Estimates, from a fitted model

For each compound: ML-estimated Debye temperature θ_D [K]; ML-estimated formation enthalpy per atom [eV per atom]
CuFe2Se4 | 230 -0.37
SrGa0.3Al0.7Ge | 280 -0.55
V0.05Nb0.95 | 270 -0.02
Au3Mn0.67Sb0.33 (P6_3/mmc) | 160 -0.09
BaSb3Pt | 220 -0.77
FeBrO | 230 -1.25
MnO13 | 240 -0.14
YMg2Ir | 250 -0.49
SmSnPb | 190 -0.66
TmRhBi | 200 -0.82
YIr4Ga (P6/mmm) | 280 -0.50
NaNi2As2 | 260 -0.40
YRuPb2O6 | 320 -1.87
ZnNi3In0.61B0.39 | 350 -0.26
Rb2Se2 | 150 -1.09
NaNiH4SeO6F | 390 -1.30
Ti3Al0.11Ga0.89 | 440 -0.32
Cu0.046Ag0.004ZrTe3 | 180 -0.85
KTa2C | 250 -0.27
YH3I2O8 | 280 -1.24
NaYTe2 (Fm-3m) | 210 -1.52
YAsSe4 (P-1) | 200 -0.89
Gd4Si3Te12 (P2_1/c) | 180 -0.92
Mg2ZnF6 | 530 -3.47